Task: estimate the ML-r2SCAN meta-GGA result for Sr2TiSb in Fm-3m, cubic.
Answer: lowest plasmon frequency 11 eV

Q: What does ML-r2SCAN meta-GGA give for Au8Ga3Ge2 in Cmmm, orthorhombic?
A: The imaginary part of the interband dielectric function at 1.25 eV is 40.

Task: estimate the ML-r2SCAN with HSE06 band edges result for Dy on Tb's site in Tb3ONSe2 in C2/m (in the growth that favours it most) (remark: further charges may be stable).
Answer: formation energy at the VBM for charge state 0 0.1 eV

Q: What does ML-r2SCAN+U give for ZnPdO4 in P4/mmm, tetragonal?
A: The ρλ along the most favorable axis is 21 ×10⁻¹⁶ Ω m².

Task: estimate the ML-r2SCAN+U result for SrTm4Cr2O10 in P-3c1.
Answer: Poisson's ratio 0.28

Task: estimate the ML-r2SCAN+rVV10 result for SrSnC2S6 in C2/c, monoclinic.
Answer: effective hole mass for density of states calculations 3.6 m0

Task: estimate the ML-r2SCAN meta-GGA result for La2Cu4InSn3 in P-3, trigonal.
Answer: transverse acoustic velocity 2.2 km/s

Task: estimate the ML-HSE06 hybrid DFT result for N on O's site in ZnFe2O4 in Fd-3m (remark: further charges may be stable).
Answer: (+1/0) charge transition level below the CBM 2.3 eV

Q: What does ML-r2SCAN meta-GGA give for GdZnIn in P-62m, hexagonal?
A: The universal anisotropy factor A_U is 0.5.

Q: What does ML-r2SCAN meta-GGA give for AgAl4 in Immm, orthorhombic?
A: The dip reflectance is 77 %.

Q: What does ML-HSE06 hybrid DFT give for the (113) surface of MgSc2In4Si3Se2S10 in Fmm2 (from the bulk band edges)?
A: The CBM depth below vacuum is 3.6 eV.

Task: estimate the ML-HSE06+D3 result for B2Al4Te8(Te2) in Pm, monoclinic.
Answer: predicted smallest direct band-gap energy E_g,dir 1.1 eV